Surrogate-model predictions

Crystal; System; Theory; Result
wurtzite GaN; one Ag atom in place of a host Ga atom directly beside one Mg atom in place of a host Ga atom; surrogate HSE06; binding energy for Ag_Ga(-1) + Mg_Ga(-1) → Ag_Ga–Mg_Ga(-2) -0.23 eV
zinc-blende InP; Si on P's site next to W on In's site; ML-estimated HSE06; defect-pair binding energy for Si_P(-1) + W_In(+1) → Si_P–W_In(0) 0.72 eV
zinc-blende BAs; nearest-neighbour pair of the H_i defect and the C interstitial; ML-predicted HSE06; fixed-charge binding energy for C_i(0) + H_i(-1) → C_i–H_i(-1) 1.53 eV
monoclinic Ga2O3; complex of substitutional Na on the Ga sublattice and an extra, interstitial F atom; surrogate HSE06; reaction energy gain for Na_Ga(-2) + F_i(0) → Na_Ga–F_i(-2) 0.83 eV